Estimates from a network trained on simulations for known or invented materials (not calculations):

ML-HSE06 gives $\mathrm{Pm_{Pd}}$ in Ag$_{3}$PdSc$_{3}$O$_{8}$ (space group C2/m) (remark: further charges may be stable; 4f levels left out) a trap level E$_{t}$ − E$_{v}$ (+/0) of 0.2 eV.
ML-r²SCAN with HSE06 band edges gives $\mathrm{Ge_{O}}$ in SiGe$_{2}$O$_{6}$ (space group Cc) (remark: further charges may be stable) a trap level E$_{t}$ − E$_{v}$ (+/0) of 2.9 eV.
ML-HSE06 predicts that $\mathrm{Si_{Nb}}$ in K$_{3}$NbSe$_{4}$ (space group Pnma) (remark: further charges may be stable) has a trap level E$_{t}$ − E$_{v}$ (+/0) of 0.5 eV.
ML-r²SCAN with HSE06 band edges gives La on Sr's site in SrZr(PO4)2 (space group P-1) (remark: further charges may be stable) a trap level E$_{t}$ − E$_{v}$ (+/0) of 5.0 eV.
ML-HSE06 gives $\mathrm{F_{Se}}$ in AgInTeSe (space group Cc) (remark: further charges may be stable) a trap level E$_{t}$ − E$_{v}$ (+/0) of 0.9 eV.
ML-HSE06 gives W on Nb's site in Ni2InNbO6 (space group P21/c) (remark: further charges may be stable) a trap level E$_{t}$ − E$_{v}$ (+/0) of 3.3 eV.
ML-HSE06 gives $\mathrm{Si_{Al}}$ in La$_{3}$AlO$_{6}$ (space group Cmc2$_{1}$) (remark: further charges may be stable) a trap level E$_{t}$ − E$_{v}$ (+/0) of 5.1 eV.
ML-HSE06 predicts that $\mathrm{Se_{Bi}}$ in pentabismuth heptaoxide nitrate (space group P2$_{1}$/c) (remark: further charges may be stable) has a trap level E$_{t}$ − E$_{v}$ (+/0) of 2.6 eV.
ML-r²SCAN+rVV10 with HSE06 band edges predicts that Ce on Li's site in Li3CuGe4S8 (space group P-1) (remark: further charges may be stable) has a trap level E$_{t}$ − E$_{v}$ (+/0) of 1.9 eV.
ML-DD-RSH-CAM gives $\mathrm{Se_{Sc}}$ in MnSc$_{4}$Se$_{7}$ (space group Cm) (remark: further charges may be stable) a trap level E$_{t}$ − E$_{v}$ (+/0) of 0.5 eV.
ML-DD-RSH-CAM gives $\mathrm{V_{P}}$ in ordered GaAs$_{0.75}$P$_{0.25}$ (space group P-43m) (remark: further charges may be stable) a trap level E$_{t}$ − E$_{v}$ (+/0) of 0.9 eV.
ML-r²SCAN+rVV10 with HSE06 band edges predicts that $\mathrm{Li_{Zn}}$ in ordered Mg$_{0.5}$Zn$_{0.5}$Se (space group Cm) (remark: further charges may be stable) has a trap level E$_{t}$ − E$_{v}$ (+/0) of 0.2 eV.
ML-r²SCAN+rVV10 with HSE06 band edges gives $\mathrm{Li_{Mg}}$ in Cu$_{2}$MgGeTe$_{4}$ (space group I-42m) (remark: further charges may be stable) a trap level E$_{t}$ − E$_{v}$ (+/0) of 0.0 eV.
ML-HSE06 predicts that $\mathrm{F_{O}}$ in Hf$_{2}$GeSiO$_{8}$ (space group P-1) (remark: further charges may be stable) has a trap level E$_{t}$ − E$_{v}$ (+/0) of 5.0 eV.
ML-r²SCAN with HSE06 band edges gives interstitial O in Ac2MoO6 (space group I41/acd) (remark: further charges may be stable) a trap level E$_{t}$ − E$_{v}$ (+/0) of 0.9 eV.
ML-HSE06 gives $\mathrm{F_{Te}}$ in CuIn$_{3}$P$_{2}$Te$_{2}$ (space group P-4m2) (remark: further charges may be stable) a trap level E$_{t}$ − E$_{v}$ (+/0) of 0.8 eV.
ML-r²SCAN with HSE06 band edges gives $\mathrm{Ta_{Dy}}$ in dysprosium tantalate (space group C2/c) (remark: further charges may be stable; 4f levels left out) a trap level E$_{t}$ − E$_{v}$ (+/0) of 4.9 eV.
ML-r²SCAN with HSE06 band edges predicts that $\mathrm{H_{i}}$ in MgWN$_{2}$ (space group R3m) (remark: further charges may be stable) has a trap level E$_{t}$ − E$_{v}$ (+/0) of 1.3 eV.
ML-r²SCAN with HSE06 band edges predicts that $\mathrm{O_{As}}$ in löllingite (iron diarsenide) (remark: further charges may be stable) has a trap level E$_{t}$ − E$_{v}$ (+/0) of 0.7 eV.
ML-r²SCAN with HSE06 band edges predicts that $\mathrm{Zn_{Ga}}$ in ordered GaAs$_{0.5}$P$_{0.5}$ (space group R3m) (remark: further charges may be stable) has a trap level E$_{t}$ − E$_{v}$ (+/0) of 0.0 eV.
ML-HSE06 predicts that $\mathrm{P_{i}}$ in indium phosphide (space group F-43m) (remark: further charges may be stable) has a trap level E$_{t}$ − E$_{v}$ (+/0) of 0.8 eV.
ML-DD-RSH-CAM predicts that $\mathrm{Ge_{i}}$ in TiGeTeO$_{6}$ (space group P2/c) (remark: further charges may be stable) has a trap level E$_{t}$ − E$_{v}$ (+/0) of 3.6 eV.
ML-r²SCAN+rVV10 with HSE06 band edges predicts that $\mathrm{La_{O}}$ in CsZr$_{3}$GaO$_{9}$ (space group P-1) (remark: further charges may be stable) has a trap level E$_{t}$ − E$_{v}$ (+/0) of 3.3 eV.
ML-HSE06 gives $\mathrm{N_{O}}$ in ordered Hf$_{0.875}$Ti$_{0.125}$O$_{2}$ (space group P1) (remark: further charges may be stable) a trap level E$_{t}$ − E$_{v}$ (+/0) of 1.6 eV.
ML-r²SCAN with HSE06 band edges predicts that $\mathrm{F_{O}}$ in yttrium oxytelluride (space group I4/mmm) (remark: further charges may be stable) has a trap level E$_{t}$ − E$_{v}$ (+/0) of 1.6 eV.
ML-r²SCAN with HSE06 band edges predicts that $\mathrm{N_{O}}$ in Sr$_{2}$MgC$_{6}$O$_{6}$N$_{6}$ (space group R-3) (remark: further charges may be stable) has a trap level E$_{t}$ − E$_{v}$ (+/0) of 1.4 eV.
ML-HSE06 gives Ra on Ti's site in RaTiO3 (space group P4mm) (remark: further charges may be stable) a trap level E$_{t}$ − E$_{v}$ (+/0) of 0.4 eV.
ML-HSE06 gives Tb on Te's site in K2TeO3 (space group P-3) (remark: further charges may be stable; 4f levels left out) a trap level E$_{t}$ − E$_{v}$ (+/0) of 2.2 eV.
ML-r²SCAN with HSE06 band edges predicts that Ru on O's site in TiSiO4 (space group I41/a) (remark: further charges may be stable) has a trap level E$_{t}$ − E$_{v}$ (+/0) of 2.9 eV.
ML-DD-RSH-CAM gives $\mathrm{Sr_{Ag}}$ in Li$_{2}$Ag$_{2}$Ge$_{2}$WSe$_{8}$ (space group P2$_{1}$) (remark: further charges may be stable) a trap level E$_{t}$ − E$_{v}$ (+/0) of 1.7 eV.
ML-HSE06 gives $\mathrm{V_{As}}$ in Mg$_{3}$Si$_{6}$As$_{8}$ (space group P4$_{3}$32) (remark: further charges may be stable) a trap level E$_{t}$ − E$_{v}$ (+/0) of 0.9 eV.
ML-r²SCAN with HSE06 band edges predicts that $\mathrm{C_{N}}$ in scandium nitride (space group Fm-3m) (remark: further charges may be stable) has a trap level E$_{t}$ − E$_{v}$ (+/0) of 0.1 eV.